These calculated values have been blurred a little, so none is exact

Task: estimate the approximate HSE06 result for an O vacancy in hafnon (HfSiO4) (remark: some electrons of v_O(-3) may be the host's own).
Answer: -2/-3 level, VBM-referenced 7.03 eV

Task: estimate the approximate HSE06 result for Ga replacing an In atom beside substitutional C on the O sublattice in bixbyite In2O3.
Answer: transition level above valence band (+3/+2) 2.1 eV

Q: What does approximate HSE06 give for a carbon atom occupying an aluminum site in alpha-Al2O3?
A: The location of ε(0/-1) above the valence band edge is 4.8 eV.

Q: What does approximate HSE06 give for the C_Si-In_Si complex in diamond cubic Si (Fd-3m)?
A: The 0/-1 level relative to the VBM is 0.29 eV.

Task: estimate the approximate HSE06 result for the nearest-neighbour configuration of one Zr atom in place of a host Y atom and Si on the Y sublattice in bixbyite Y2O3.
Answer: (0/-1) level measured from the valence band maximum 5.61 eV

Task: estimate the approximate HSE06 result for As on C's site in diamond (C).
Answer: energy of the +1/0 transition above the valence band top 4.91 eV

Q: What does approximate HSE06 give for a complex of Hf substituting for Zr and N on the O site in baddeleyite (ZrO2) (remark: Hf_Zr–N_O(+5) may not be converged)?
A: The +5/+4 level, VBM-referenced is 1.14 eV.

Task: estimate the approximate HSE06 result for a vacant O site paired with C occupying one Si site at nearest-neighbour distance in α-quartz SiO2 (remark: some electrons of C_Si–v_O(-3) may be the host's own; C_Si–v_O(-3) may not be converged).
Answer: ε(-2/-3) above the valence band maximum 8.17 eV

Q: What does approximate HSE06 give for Ti occupying one Hf site as a nearest neighbour of O at an interstitial site in monoclinic HfO2 (P21/c)?
A: The location of ε(0/-2) above the valence band edge is 2.74 eV.

Q: What does approximate HSE06 give for a nearest-neighbor pair of a Si_As substitution and silicon replacing an arsenic atom in zinc-blende BAs?
A: The transition level above valence band (-1/-2) is 0.37 eV.

Task: estimate the approximate HSE06 result for B on Si's site next to Sc on Si's site in 4H-SiC (remark: at or just beyond a band edge in HSE06).
Answer: E(+1/0) − E_VBM -0.28 eV

Q: What does approximate HSE06 give for the Cu-on-Ga substitution in the first coordination shell of a single Zn atom replacing Ga in zinc-blende GaAs (F-43m)?
A: The thermodynamic charge transition level (-2/-3) from the valence band is 1.2 eV.

Q: What does approximate HSE06 give for the first-neighbour pair formed by substitutional Sr on the La site and Si at a site normally held by La in hexagonal La2O3?
A: The 0/-2 level, VBM-referenced is 4.56 eV.

Q: What does approximate HSE06 give for C on the O sublattice directly beside the Ca-on-Ga substitution in β-Ga2O3 (remark: the host may rearrange around C_O–Ca_Ga(+1))?
A: The transition level above valence band (+1/0) is 3.05 eV.

Q: What does approximate HSE06 give for Fe substituting for Ti in tetragonal SrTiO3 (remark: sensitive to the host's soft mode; the perfect host can distort, which the reference lacks)?
A: The +1/-1 charge-state transition energy above the VBM is 1.18 eV.

Q: What does approximate HSE06 give for the Al-on-Ge substitution with the P-on-Ge substitution as its nearest neighbour in α-quartz GeO2 (P3121) (remark: the host may rearrange around Al_Ge–P_Ge(-2); Al_Ge–P_Ge(-2) may not be converged; at or just beyond a band edge in HSE06)?
A: The (0/-2) level measured from the valence band maximum is 6.24 eV.